Estimates from a network trained on simulations (not calculations)

ML-r2SCAN with HSE06 band edges run on Cu2HgPbS4 [Pmn21], Hg on Cu's site (remark: further charges may be stable) finished: (1+/0) thermodynamic transition level above the valence band edge = 0.6 eV
ML-DFT-r2SCAN run on Ba solute in Ir at 700 K finished: GB segregation free energy = -2.7 eV
ML-r2SCAN+rVV10 run on LiFeSeS [#33], Li–Se antisite pair, charge: 0 finished: total energy change on exchanging the positions of two nearby atoms = 3.0 eV
ML-DD-RSH-CAM run on Na2MgGeS4 [#82], Na-on-Mg antisite defect (Na(Mg)) (remark: further charges may be stable) finished: (0/1-) thermodynamic transition level above the valence band edge = 1.5 eV
ML-r2SCAN+rVV10 run on SiC(110) (F-43m) on tetragonal CuBSe2(110) (remark: this method failed a lab check) finished: ideal work of separation (W_sep) = 1.6 J/m2
ML-DFT-r2SCAN run on WRu2Ir (011) [#38] finished: γ_surf = 3.2 J/m2
ML-r2SCAN+rVV10 with HSE06 band edges run on graphite/GaS monolayer contact (remark: this method failed a lab check) finished: n-type Schottky barrier height = 1.0 eV
ML-r2SCAN+rVV10 run on Ir(001) on top of Ta2C(01−12) (anti-CdI2 type) (remark: this method failed a lab check) finished: separation work = 5.3 J/m2
ML-r2SCAN+rVV10 with HSE06 band edges run on orthorhombic V6Si5(010) on an orthorhombic RbO(011) substrate (remark: this method failed a lab check) finished: n-type Schottky barrier height = 2.6 eV
ML-DFT-r2SCAN run on Ti15Ga2Cu4C9 (01-12) [#166] finished: work function φ = 3.9 eV
ML-DFT-r2SCAN run on NaAs5Ta4O18 [Cm], (131) surface finished: γ_surf = 0.7 J/m2
ML-r2SCAN+rVV10 run on ordered Na0.5K0.5BBr4 [#147] finished: estimated band-gap energy = 5.3 eV
ML-DFT-r2SCAN run on KB3O5 (001) [#19] finished: γ_surf = 0.5 J/m2
ML-r2SCAN+U run on Ba3Mn2TiO9 [#15] (remark: without LO-TO splitting) finished: ω_max(Γ) = 754 1/cm
ML-HSE06 + SOC run on interface of GaAs0.5Sb0.5 with AlSb on a (001) Si0.75Ge0.25 substrate (remark: this method failed a lab check) finished: CBM of AlSb relative to GaAs0.5Sb0.5 = -0.3 eV
an ML model of a learned potential run on a-Ga5Si17S78 finished: ρ = 1.9 g/cm^3